ML-r2SCAN gives amorphous B70Hf26Al4 oxide (remark: a learned potential made the glass) a static dielectric constant ε_0 of 7.01.
ML-HSE06 gives CaY₄AgSiBi (Fmmm) a predicted electronic band gap of 0.00 eV.
ML-HSE06 + spin-orbit coupling gives In0.125Al0.6875Ga0.1875As0.5625P0.4375/GaP on GaAs(001) (remark: this method failed a lab check) a valence band offset ΔE_v (positive if lower in GaP) of -0.27 eV.
ML-r²SCAN+rVV10 gives Zr₆Y₂O₉ (C2) a shear modulus of elasticity of 104 GPa.
ML-r2SCAN gives a neutral vacant Ge site in Ge₆S (P-31c) (Ge-rich) a defect formation enthalpy ΔH_f of 1.85 eV.
ML-r2SCAN gives Sc2Zr2O7 (C2/m) (remark: without LO-TO splitting) a highest phonon wavenumber at q = 0 (without LO–TO splitting) of 851 cm-1.
ML-r²SCAN+rVV10 predicts that SnLi₂GeBr₆ (R3) has a formation enthalpy of -1.10 eV/atom.
ML-r²SCAN with HSE06 band edges gives interstitial V in Bi4V2S11 (P-1) (in the growth that favours it most) (remark: further charges may be stable) a formation energy ΔE_f with the Fermi level at the center of the bandgap of 0.50 eV.